# Learned estimates of DFT results for known or invented materials (not first-principles results)

PMoGa<sub>4</sub> (P6/mmm, no. 191) by ML-DFT (r2SCAN) => plasma frequency 4.99 eV
MgGa2Te4 (Pc), Mg migration by the vacancy mechanism, charge: 1, path: the easiest by ML-HSE06 on a learned potential's paths => migration barrier 0.87 eV
Ca<sub>2</sub>NdRuO<sub>6</sub> (calcium neodymium ruthenium oxide) (Pc, no. 7), (210) face by ML-r²SCAN+rVV10 (remark: 4f levels left out) => ionization energy 5.08 eV
Sn<sub>8</sub>TaNb<sub>7</sub>O<sub>28</sub> (tin tantalum niobium oxide) (Cm, no. 8) by ML-r²SCAN, quasi-harmonic to first order => mean linear thermal expansion at 300 K by r2SCAN 5.5 10⁻⁶/K
SiAg3Sb5O11 (P21/c) by ML-DFT (r2SCAN) => mean electron effective mass 1.34 m_e
HfVTe<sub>4</sub> (hafnium vanadium telluride) (P2/m, no. 10) by ML-hybrid DFT (HSE06) => estimated band gap 0.00 eV
C<sub>6</sub>H<sub>13</sub>InO<sub>3</sub> (P1, no. 1) by ML-r²SCAN+rVV10 => shear modulus 6.0 GPa
SnP<sub>2</sub>O<sub>3</sub>Cl<sub>8</sub>(110) surface (P-1, no. 2), from the bulk band edges by ML-DFT (r2SCAN) => ionization energy 7.73 eV